Estimates from a network trained on simulations for possibly hypothetical materials:

- In6Se7 [P21/m, No. 11], antimony incorporated on the selenium sublattice: ML-r2SCAN+rVV10 with HSE06 band edges (remark: further charges may be stable) transition level above valence band (+1/0) 0.02 eV
- Li2Be4SiP2 [I4/mmm, No. 139], phosphorus self-interstitial: ML-HSE (remark: further charges may be stable) transition level above valence band (+1/0) 0.43 eV
- magnesium tellurite molybdate (MgMoTeO6) [P21212, No. 18], fluorine incorporated on the oxygen sublattice: ML-HSE (remark: further charges may be stable) transition level above valence band (+1/0) 3.27 eV
- Y3CuGeS7 [P63], Ti on Y's site: ML-r2SCAN with HSE06 band edges (remark: further charges may be stable) transition level above valence band (+1/0) 1.33 eV
- Zr3O3N2 [Cm, No. 8], niobium incorporated on the zirconium sublattice: ML-r2SCAN with HSE06 band edges (remark: further charges may be stable) transition level above valence band (+1/0) 3.12 eV
- CdInSbS [R3m, No. 160], vacancy on the antimony sublattice: ML-DD-RSH-CAM (remark: further charges may be stable) transition level above valence band (+1/0) 0.41 eV
- Zn3BeSe4 [P-43m, No. 215], iron incorporated on the beryllium sublattice: ML-DD-RSH-CAM (remark: further charges may be stable) transition level above valence band (+1/0) 0.96 eV
- CuP10 [P-1, No. 2], oxygen incorporated on the phosphorus sublattice: ML-r2SCAN+rVV10 with HSE06 band edges (remark: further charges may be stable) transition level above valence band (+1/0) 0.92 eV
- Ca4Bi2O [I4/mmm, No. 139], praseodymium incorporated on the calcium sublattice: ML-HSE (remark: further charges may be stable; 4f levels left out) transition level above valence band (+1/0) 1.39 eV
- scandium sesquiselenide (Sc2Se3) [Fddd, No. 70], fluorine incorporated on the selenium sublattice: ML-r2SCAN with HSE06 band edges (remark: further charges may be stable) transition level above valence band (+1/0) 1.45 eV
- KCuS [Pnma, No. 62], chromium incorporated on the copper sublattice: ML-r2SCAN+rVV10 with HSE06 band edges (remark: further charges may be stable) transition level above valence band (+1/0) 0.85 eV
- LuMoO3 [P-1, No. 2], vacancy on the oxygen sublattice: ML-DD-RSH-CAM (remark: further charges may be stable) transition level above valence band (+1/0) 1.47 eV
- MgHg3Te4 [P-43m], Te on Hg's site: ML-r2SCAN+rVV10 with HSE06 band edges (remark: further charges may be stable) transition level above valence band (+1/0) 0.32 eV
- strontium scandate (SrSc2O4) [Fd-3m, No. 227], fluorine incorporated on the oxygen sublattice: ML-r2SCAN with HSE06 band edges (remark: further charges may be stable) transition level above valence band (+1/0) 4.91 eV
- BaLaAgSe2S [Cmcm], Se vacancy: ML-DD-RSH-CAM (remark: further charges may be stable) transition level above valence band (+1/0) 1.83 eV
- ZrSn7O16 [Immm, No. 71], tin self-interstitial: ML-DD-RSH-CAM (remark: further charges may be stable) transition level above valence band (+1/0) 4.46 eV
- Al4As3Sb [Pmm2], Sn on Al's site: ML-HSE (remark: further charges may be stable) transition level above valence band (+1/0) 1.25 eV
- chalcopyrite magnesium germanium diarsenide, antimony incorporated on the germanium sublattice: ML-r2SCAN+rVV10 with HSE06 band edges (remark: further charges may be stable) transition level above valence band (+1/0) 1.34 eV
- Ca3Al2As4 [C2/c, No. 15], silicon incorporated on the aluminum sublattice: ML-DD-RSH-CAM (remark: further charges may be stable) transition level above valence band (+1/0) 1.51 eV
- Na4Zr4Ag4S9O3 [P-1, No. 2], sulfur antisite on the zirconium site: ML-HSE (remark: further charges may be stable) transition level above valence band (+1/0) 0.31 eV
- GaAl3As4 [P-43m, No. 215], arsenic antisite on the aluminum site: ML-HSE (remark: further charges may be stable) transition level above valence band (+1/0) 1.10 eV
- SrScYO4 [Cmcm], N on O's site: ML-r2SCAN with HSE06 band edges (remark: further charges may be stable) transition level above valence band (+1/0) 1.37 eV
- LiNbO3 [R3c], W on Nb's site: ML-HSE (remark: further charges may be stable) transition level above valence band (+1/0) 4.24 eV